{"compound": "ZnTaN₂", "space_group": "Fd3̄m", "method": "ML-r2SCAN", "E_f [eV per atom]": -0.6}
{"compound": "AgPdGa₁₁", "space_group": "Pnna", "method": "ML-r2SCAN", "E_f [eV per atom]": 0.0}
{"compound": "Pt₁₂CuIn₃", "space_group": "P4/mmm", "method": "ML-r2SCAN", "E_f [eV per atom]": -0.3}
{"compound": "KScMn₂As₂O", "space_group": "P4/nmm", "method": "ML-r2SCAN", "E_f [eV per atom]": -1.4}
{"compound": "Mg6V2B", "space_group": "Pmm2", "method": "ML-r2SCAN", "E_f [eV per atom]": 0.0}
{"compound": "PdPt₇S₁₆", "space_group": "Cmc2₁", "method": "ML-r2SCAN+rVV10", "E_f [eV per atom]": -0.4}
{"compound": "Mo2AgCa", "space_group": "P4/mmm", "method": "ML-r2SCAN", "E_f [eV per atom]": 0.2}
{"compound": "Ba₇Bi₄O", "space_group": "C2/m", "method": "ML-r2SCAN", "E_f [eV per atom]": -1.4}
{"compound": "ordered Al₂Sn₀.₁₂₅Ge₀.₈₇₅Te₄", "space_group": "I4̄", "method": "ML-HSEsol", "E_f [eV per atom]": -0.4}
{"compound": "Cs₃AuIn₆", "space_group": "Pm3̄m", "method": "ML-r2SCAN", "E_f [eV per atom]": -0.2}
{"compound": "Zr₄Zn₃Al", "space_group": "I4̄2m", "method": "ML-r2SCAN", "E_f [eV per atom]": -0.3}
{"compound": "TiAl₄Ir₃", "space_group": "P4/mmm", "method": "ML-r2SCAN", "E_f [eV per atom]": -0.9}